Estimated by a model fitted to DFT

| Formula | Symmetry | Case | Functional | Result |
|---|---|---|---|---|
| Ge (germanium) | - | pair made of a substitutional phosphorus impurity and a substitutional tellurium impurity | ML-predicted HSE06 | binding energy E_b for Fermi energy at mid-gap (energy released on pairing) -0.41 eV |
| antiferrodistortive strontium titanate | - | pair made of an aluminum-on-strontium substitution and an iodine-on-oxygen substitution | ML-predicted HSE06 | binding energy E_b for Fermi energy at the conduction band edge (energy released on pairing) 0.5 eV |
| monoclinic HfZrO₄ (HZO) | Pc | pair made of a copper-on-zirconium substitution and a fluorine interstitial, ordered alloy structure | surrogate HSE06 | binding energy E_b for (Cu_Zr-Fᵢ)¹⁻ from Cu_Zr¹⁻ + Fᵢ⁰ (energy released on pairing) 1.24 eV |
| 4H-silicon carbide | - | pair made of a scandium-on-silicon substitution and a manganese interstitial | ML-estimated HSE06 | binding energy E_b for Fermi energy at the conduction band edge (energy released on pairing) 0.58 eV |
| MgO (magnesium oxide) | - | pair made of a silver-on-magnesium substitution and a hydrogen interstitial | ML-predicted HSE06 | binding energy E_b for (Ag_Mg-Hᵢ)⁰ from Ag_Mg¹⁻ + Hᵢ¹⁺ (energy released on pairing) 1.06 eV |
| ferroelectric orthorhombic hafnium oxide | - | pair made of a lithium-on-hafnium substitution and a tantalum-on-hafnium substitution | surrogate HSE06 | binding energy E_b for (Li_Hf-Ta_Hf)⁷⁻ from Li_Hf³⁻ + Ta_Hf⁴⁻ (energy released on pairing) -1.43 eV |
| zinc-blende GaP | F-43m | C on Ga's site next to interstitial Ni | ML-estimated HSE06 | binding energy E_b for (C_Ga-Niᵢ)²⁺ from C_Ga¹⁺ + Niᵢ¹⁺ (energy released on pairing) 0.06 eV |
| β-silicon nitride | - | pair made of an iron interstitial and an iron interstitial | ML-estimated HSE06 | binding energy E_b for Fermi energy at the valence band edge (energy released on pairing) -1.42 eV |
| β-Ga2O3 | C2/m | C on Ga's site next to Ca on Ga's site | ML-estimated HSE06 | binding energy E_b for neutral pair from neutral constituents (energy released on pairing) 4.43 eV |
| wurtzite AlN | P63mc | Ca on Al's site next to P on Al's site | surrogate HSE06 | binding energy E_b for (Ca_Al-P_Al)²⁺ from Ca_Al⁰ + P_Al²⁺ (energy released on pairing) 0.64 eV |
| monoclinic zirconia | P2₁/c | pair made of a hafnium-on-zirconium substitution and a phosphorus-on-zirconium substitution | ML-estimated HSE06 | binding energy E_b for (Hf_Zr-P_Zr)³⁻ from Hf_Zr⁰ + P_Zr³⁻ (energy released on pairing) 0.06 eV |
| 2H-MoS2 | P63/mmc | F on S's site next to Sn on Mo's site | estimated HSE06 | binding energy E_b for (F_S-Sn_Mo)²⁻ from F_S⁰ + Sn_Mo²⁻ (energy released on pairing) 0.75 eV |
| cubic indium oxide | - | pair made of an iron-on-indium substitution and a potassium-on-indium substitution | estimated HSE06 | binding energy E_b for (Fe_In-K_In)²⁺ from Fe_In¹⁺ + K_In¹⁺ (energy released on pairing) 0.48 eV |
| quartz (silica) | P3₂21 | pair made of a zinc-on-silicon substitution and interstitial oxygen | ML-estimated HSE06 | binding energy E_b for (Zn_Si-Oᵢ)²⁻ from Zn_Si²⁻ + Oᵢ⁰ (energy released on pairing) 0.29 eV |
| Si (silicon) | - | pair made of a manganese interstitial and a manganese interstitial | estimated HSE06 | binding energy E_b for (Mnᵢ-Mnᵢ)⁰ from Mnᵢ⁰ + Mnᵢ⁰ (energy released on pairing) 1.13 eV |
| zinc-blende SiGe | F-43m | N on Ge's site next to a vacancy of Si, an ordered alloy | ML-estimated HSE06 | binding energy E_b for (N_Ge-V_Si)¹⁻ from N_Ge⁰ + V_Si¹⁻ (energy released on pairing) 1.72 eV |